Task: estimate the ML-HSE06 on a learned potential's paths result for vacancy-mediated oxygen self-diffusion in Lu2Ir2O7 pyrochlore (ion charge: -2, path: the easiest).
Answer: Em 1.1 eV

Q: What does an ML model of a learned potential give for amorphous Y15.6Ti13.2Si11.2O36N24?
A: The density is 4.4 g/cc.